Estimates for ideal, clean interfaces

When Fm-3m TbTe(100) on R-3m B6As(0001) is calculated with ML-estimated r2SCAN+rVV10 (remark: this method failed a lab check: work of separation), the work of separation is 1.7 J/m².